Machine-learning estimates, not calculations

According to ML-predicted HSE06, a pair made of a Ta substitutional on Zn and a Hf substitutional on Zn (TaZn–HfZn) in zinc oxide (ZnO) has an Eb for Fermi level in the middle of the gap (isolated defects minus complex) of -2.13 eV.

According to ML-estimated HSE06, a pair made of an interstitial Be atom and a Si vacancy (Be_i–V_Si) in β-silicon nitride (remark: shallow levels aren't counted) has a (-/2-) charge transition level above the VBM of 2.53 eV.

At the ML-estimated HSE06 level, a pair made of a Na substitutional on In and a F substitutional on O (NaIn–FO) in cubic indium oxide (remark: shallow levels aren't counted) shows a (2+/+) charge transition level above the VBM of 0 eV.

According to ML-HSE06, a pair made of substitutional O and substitutional Ag (OSi–AgSi) in silicon (Si) has an Eb for neutral defects (isolated defects minus complex) of 2.5 eV.

According to ML-predicted HSE06, a pair made of an interstitial Mn atom and an O substitutional on N (Mn_i–O_N) in aluminum nitride (AlN) has an Eb for Fermi level in the middle of the gap (isolated defects minus complex) of -0.13 eV.

At the ML-HSE06 level, a pair made of an interstitial Cu atom and a Zr substitutional on Si (Cu_i–Zr_Si) in 4H-silicon carbide in P63mc, #186 shows an Eb for (Zr_Si-Cu_i)• from Zr_Si× + Cu_i• (isolated defects minus complex) of 0.54 eV.

According to surrogate r²SCAN, vacancy-assisted diffusion of substitutional Re on Ir sites in iridium (Ir) has a migration barrier of 2.58 eV.

At the estimated HSE06 level, S on O's site next to Ti on Hf's site in HfO2 in Pca21 shows an Eb for Fermi level at the host's own trapped hole's level (isolated defects minus complex) of 0.78 eV.